Estimated by a model fitted to DFT

Within estimated r2SCAN+rVV10, hexagonal LaCu₂(101̄0)/hexagonal ZrB₂(0001) is found to have a W_sep of 4.64 J m-2.
the In(101)–N-ended Ti₃AlN(111) (antiperovskite structure) interface was studied in estimated r2SCAN+rVV10 (remark: this method has passed no lab check, and failed one on pairs that react), where its W_sep equals 1.52 J m-2.